Estimates, from a fitted model

# ML-estimated atomic volume [Å³]; ML-estimated volume modulus [GPa]; ML-estimated enthalpy of formation [eV/atom]; ML-estimated Debye temperature [K]; ML-estimated shear modulus [GPa]
Cs4P8RhN2F2: 26 23.6 -0.9 200 14
F2H5InN2O3S: 10.4 22.9 -1.1 300 12
CuSb(AsSe3)2: 25 29.1 -0.17 180 13
Rb3P4H5S14: 23 11.2 -0.56 190 6.6
AgPdAsSe2: 21 64 -0.28 190 20
RuAsO4F: 12.3 57 -1.4 370 38
NaY3I10: 41 13.2 -1.6 120 6.9
Ba2Co0.9Ni0.1TeO6: 13.8 110 -2.2 350 49
R-3 P2Ni15: 10.8 205 -0.22 420 76
C2/m Eu1.8Yb1.2Ga4Ge6: 22 58 -0.50 240 33
H4O5SeZn: 10.3 32.9 -1.1 340 17
BaHoV12O30: 13.4 64 -2.6 390 32
Al10GePb3O20: 13.2 81 -2.9 440 46
Ca4AgAuO6: 13.8 111 -2.3 360 47
P63/mmc Y0.1Gd0.9: 33 37.9 -0.10 180 22
RbTe2AuO8: 15.1 55 -1.1 260 30
ErBi2ClS4: 24 50.0 -1.1 220 26
HfSeS: 24 37.4 -1.6 210 26
SiH23C8Se3N15: 10.8 10.9 -0.03 250 5.4
TlCrAg2S3: 21 40.7 -0.45 160 14
BCs2C3SN2F2: 21 12.6 -1.1 170 6.8
Na2CaGe: 27 29.9 -0.39 300 16
Rb2ScAgF6: 17.0 48.4 -3.2 270 20
Nd7O6Cl9: 19.7 73 -3.4 300 36